FeSbO<sub>2</sub>F<sub>2</sub>(11-1) (C2/c), from the bulk band edges by ML-hybrid DFT (HSE06) -> ionization potential 7.10 eV
amorphous Nb58Ti42 oxide by ML-r2SCAN with HSE06's shift (remark: a learned potential made the glass; this method failed a lab check) -> predicted Tauc gap 4.09 eV
CdSe/Al<sub>0.9375</sub>Ga<sub>0.0625</sub>As<sub>0.0625</sub>P<sub>0.9375</sub> interface on a (001) GaAs substrate by ML-HSE06+SOC (remark: this method failed a lab check) -> electron barrier from the first layer into the second 0.52 eV
barium bismuth indium oxide (Ba<sub>3</sub>Bi<sub>2</sub>InO<sub>9</sub>) (P-3m1) by ML-DFT (r2SCAN) -> plasma frequency 2.47 eV
potassium cobalt chloride (KCoCl<sub>3</sub>) (P6<sub>3</sub>/mmc) by ML-r2SCAN+U -> hole mass 3.22 m_e
F in Al at 850 K by ML-DFT (r2SCAN) -> free energy of segregation to grain boundaries -0.72 eV
Ga5As4P (C2221) by ML-r2SCAN+rVV10 -> bulk modulus 78 GPa
Y<sub>2</sub>Au deposited on AlGaN<sub>2</sub>(0001) by ML-r2SCAN with HSE06 band edges (remark: this method failed a lab check) -> electron barrier 1.16 eV